Machine-learning estimates, not calculations

Within ML-estimated HSE06, the Sc_Al-C_i pair in wurtzite AlN (P63mc) (remark: shallow levels aren't counted) is found to have a E_C − ε(+1/0) of 3.32 eV.
An As_Ti substitution paired with gallium at a titanium site in rutile TiO2 (P42/mnm) was studied in ML-predicted HSE06 (remark: shallow levels aren't counted), where its charge transition level (+2/+1) below the conduction band minimum equals 3.1 eV.